According to ML-HSE06, Ba$_3$Ra$_4$O$_7$ (R$\bar{3}$m) has an electronic contribution to the dielectric constant of 3.78. According to ML-BEEF-vdW, Gd(SeO$_3$)Cl (Pnma) has a formation energy from the elements of -2.08 eV atom⁻¹. At the ML-r2SCAN level, BaB4N5H (P-1) shows a formation energy from the elements of -1.22 eV atom⁻¹. At the ML-r2SCAN level, the (001) surface of Y4ScMg (P4/mmm) shows a γ$_{surf}$ of 0.94 J m-2.